magnesium monosulfide (MgS) [R3m], P_S defect; ML-DD-RSH-CAM (remark: further charges may be stable); transition level ε(0/−) measured from the VBM 2.73 eV